Output of a DFT surrogate.

According to ML-r2SCAN with hybrid band edges, the Ta0.7Y0.3O2.2/3C-SiC heterojunction (remark: a learned potential made the glass; this method failed a lab check) has an electron barrier of 1.7 eV. At the ML-r2SCAN with hybrid band edges level, the Ba2Ta2O7/GaN heterojunction (remark: a learned potential made the glass; this method failed a lab check) shows an electron barrier of 1.9 eV. According to ML-r2SCAN with hybrid band edges, the Ti0.6Lu0.4O1.8/1L-WS2 heterojunction (remark: a learned potential made the glass; this method failed a lab check) has an electron barrier of 1.0 eV. According to ML-r2SCAN with hybrid band edges, the La0.6Hf0.4O1.7/3C-SiC heterojunction (remark: a learned potential made the glass; this method failed a lab check) has an electron barrier of 2.9 eV. At the ML-r2SCAN with hybrid band edges level, the Si0.6Er0.4O1.8/Si3Ge heterojunction (remark: a learned potential made the glass; this method failed a lab check; 4f levels left out) shows an electron barrier of 2.6 eV. At the ML-r2SCAN with hybrid band edges level, the SrO/Si heterojunction (remark: a learned potential made the glass; this method failed a lab check) shows an electron barrier of 0.7 eV. At the ML-r2SCAN with hybrid band edges level, amorphous Ho2Si2O7 on 4H-SiC (remark: a learned potential made the glass; this method failed a lab check; 4f levels left out) shows an electron barrier of 1.6 eV. At the ML-r2SCAN with hybrid band edges level, amorphous Nb0.6Zr0.4O2.3 on GaN (remark: a learned potential made the glass; this method failed a lab check) shows an electron barrier of 0.9 eV.